Estimates, from a fitted model

# ML-estimated highest zone-centre phonon frequency [cm⁻¹]; ML-estimated Debye temperature [kelvin]; ML-estimated melting temperature [kelvin]; ML-estimated bulk modulus B [GPa]; ML-estimated mean atomic volume [Å³]
CoKNi2O6: 723 360 1362 63 13.0
Cr4Na2O25W4: 1089 310 906 45.0 14.4
Sr2BeP2: 592 340 1639 54 24
AgNdO2: 569 260 1970 101 18.2
ScIn3O6: 653 460 2295 182 12.6
NaO2Sm: 458 410 2156 86 14.7
Er2OSe2: 420 250 1887 87 21
HoO19P7: 1357 450 1063 46.7 13.0
NOTa9: 619 280 2516 242 15.6
CuKN2: 1551 270 736 26.6 18.2
LaHO2: 2568 340 1530 78 13.0
Al2K3SbSe7Zn: 399 180 989 21.4 28
BCsMg4P4: 768 320 1447 36.8 23
CrInO6Tm2: 686 450 2315 188 11.7
AlCaHSn: 1104 330 975 42.5 21
LuSe4V: 317 190 1358 43.9 24
CsLiF3: 443 210 625 26.3 16.8
Nd0.9Er0.1B2C2: 1308 580 2520 124 10.9
Ca2Si0.95Ge0.05S4: 535 340 1580 47.1 24
Cu6PS8V (No. 115): 515 310 1203 70 18.1
HfN4Sr4: 622 310 1747 79 19.5
K2CuBr4: 248 140 662 15.1 32
CsGaO2: 734 290 1634 69 18.3
BaGd2Fe2O7: 679 420 2041 149 13.1
BaCo0.02Fe0.98O3 (No. 221): 522 440 1647 128 12.6
Hg0.88Cd0.12Te: 153 140 910 43.4 34
F4HgOSn: 750 220 875 67 13.9
O12Tm5Y3: 626 420 2571 150 14.5
NaO6Si2Zr (C2/c): 1083 590 1799 105 12.1
CaO6: 1354 310 586 24.5 14.1
I9Nb2Rb3: 218 110 900 12.4 40
HgSe4Yb2 (No. 227): 207 170 1448 63 27